Crystal & Theory & Remark & Young's modulus [GPa] \\
\hline
S$_{0.43}$Ag$_{0.26}$Se$_{0.19}$Si$_{0.12}$ glass & ML-r2SCAN+rVV10 & a learned potential made the glass & 28.9 \\
amorphous Sn52Zn39In9 oxide & ML-r2SCAN+rVV10 & a learned potential made the glass & 117 \\
Se$_{0.68}$Sb$_{0.18}$Ge$_{0.14}$ glass & ML-r2SCAN+rVV10 & a learned potential made the glass & 16.2 \\
amorphous As32Si68 & ML-r2SCAN+rVV10 & a learned potential made the glass & 75 \\